Approximate values: calculated results with some random noise added.

Within the approximate r2SCAN meta-GGA approximation, the E<sub>mig</sub> along [0 1 0] for diffusion of interstitial Hf in θ-Al<sub>2</sub>O<sub>3</sub> (C2/m, net charge +4) (remark: The lowest form distorts the whole of the smaller supercell, so paths through it had only the larger one's lighter search; In r2SCAN a form with the displaced host atom further from the guest, or the host further rearranged, lies up to 0.3 eV below the lowest compact form) takes the value about 1.7 eV.
According to approximate HSE06 hybrid DFT, the (-3/-4) CTL below the CBM for Nb replacing Zr neighboring a Zr vacancy in monoclinic O<sub>2</sub>Zr equals about 0.2 eV.
The segregation energy relative to the bulk obtained with approximate HSE06 + SOC for the As-doped a-Ti<sub>0.50</sub>Si<sub>0.50</sub>/Si contact (sample 17, dopant on Si site 1 in plane 2, with 4 Si neighbors) is about -0.91 eV.
Here the highest transition-state energy among solute hops for diffusion of C-site N via C vacancies in diamond-cubic C (Fd-3m, net charge 0, unpaired electrons: 1) is given by approximate HSE06 hybrid DFT as 5.2 eV.
Approximate r²SCAN+rVV10 with HSE06 band edges band offset CBM(SrTa<sub>2</sub>O<sub>6</sub>) − CBM(SrN<sub>2</sub>O<sub>6</sub>) for Pnma SrTa2O6(001) on Pa-3 SrN2O6(110): -0.07 eV.
The approximate r2SCAN meta-GGA number for the upper bound on the 3D migration barrier of diffusion of interstitial Si in polar orthorhombic HfO<sub>2</sub> (Pca2<sub>1</sub>, net charge +4) is about 3.6 eV.
Evaluating the E<sub>seg</sub> (from bulk Ge) for Zn substituting for Ge or Si at the Ge/Si(001) heterointerface (0.84 × 10¹⁴ atoms per square centimeter) with approximate r2SCAN meta-GGA gives 0.20 eV.
Approximate r2SCAN meta-GGA unrelaxed interfacial separation energy per unit area for largely disordered Zr<sub>3</sub>Pt/a-Al<sub>2</sub>O<sub>3</sub>, with 4.5 O/nm² at the interface (remark: a learned potential made the glass): about 2.77 J/m^2.
With the approximate HSE06 hybrid DFT functional, the pair binding energy for Fermi energy at the valence band edge (energy released on pairing) for S replacing O neighboring the Na interstitial in alpha-quartz O<sub>2</sub>Si (remark: S_O–Na_i(+3) may not be converged; the host may rearrange around S_O–Na_i(+3); S_O(+2) may not be converged; the host may rearrange around S_O(+2)) works out to -1.8 eV.
For the band offset CBM(CrSi<sub>2</sub>) − CBM(MgRh<sub>2</sub>O<sub>4</sub>) of hexagonal CrSi<sub>2</sub>(10-10)/cubic MgRh<sub>2</sub>O<sub>4</sub>(110), approximate r²SCAN+rVV10 with HSE06 band edges yields about -0.36 eV.
Going by approximate HSE06 hybrid DFT, the metastable (+1/0) CTL above the VBM for C replacing N neighboring Sc replacing Al in wurtzite AlN (P6<sub>3</sub>mc) should be about 0.13 eV.
The approximate HSE06 hybrid DFT E<sub>seg</sub> (from bulk Ge) for an interstitial sodium impurity at the film-substrate interface of GaAs on Ge(001) (1.55 × 10¹⁴ atoms per square centimeter) is -0.07 eV.
For interstitial H at the In<sub>0.25</sub>Ga<sub>0.75</sub>As/GaAs(001) interface (1.56 × 10¹⁴ atoms per square centimeter), approximate HSE06 hybrid DFT gives the energy change on moving from the main interface site to an interstitial site in the interior of GaAs as about 0.11 eV.
With the approximate HSE06 hybrid DFT functional, the pair binding energy for Fermi energy at mid-gap (energy released on pairing) for Ge replacing Ga neighboring Zn replacing Ga in β-Ga<sub>2</sub>O<sub>3</sub> (C2/m) works out to about 0.7 eV.
If you need the E<sub>b</sub>(sol–vac) (attraction positive) for diffusion of Pt-site Zn via Pt vacancies in fcc Pt (Fm-3m), approximate r2SCAN meta-GGA gives about 0.0 eV.
